{"formula": "Ca4Sn3MoO12", "sg": "I4/mmm", "xc": "ML-r²SCAN+U", "hole mass [m_e]": 9.2}
{"formula": "LiBa4Mo2N7", "sg": "P2/c", "xc": "ML-DFT-r2SCAN", "hole mass [m_e]": 4.5}
{"formula": "Ba2SbI", "sg": "R-3m", "xc": "ML-r²SCAN+rVV10", "hole mass [m_e]": 2.38}
{"formula": "NF3·3HF", "sg": "P1", "xc": "ML-r²SCAN+rVV10", "hole mass [m_e]": 23.5}
{"formula": "Na10Mg10Sb2As3P5", "sg": "P4mm", "xc": "ML-r²SCAN+rVV10", "hole mass [m_e]": 0.71}
{"formula": "K2BaZnBi2", "sg": "Pmc21", "xc": "ML-r²SCAN+rVV10", "hole mass [m_e]": 0.46}
{"formula": "Cu5TeOs2S3F13", "sg": "P-1", "xc": "ML-DFT-r2SCAN", "hole mass [m_e]": 7.4}
{"formula": "BeAl2Cr2NiO8", "sg": "P63mc", "xc": "ML-r²SCAN+U", "hole mass [m_e]": 8.1}
{"formula": "Sr3Te2O9", "sg": "P63/mmc", "xc": "ML-DFT-r2SCAN", "hole mass [m_e]": 2.17}
{"formula": "K2OsO2Br4", "sg": "I4/mmm", "xc": "ML-DFT-r2SCAN", "hole mass [m_e]": 1.77}
{"formula": "HgC5ONH5Cl2", "sg": "C2/c", "xc": "ML-r²SCAN+rVV10", "hole mass [m_e]": 3.4}
{"formula": "Cu2Ti5O11", "sg": "P-1", "xc": "ML-DFT-r2SCAN", "hole mass [m_e]": 8.4}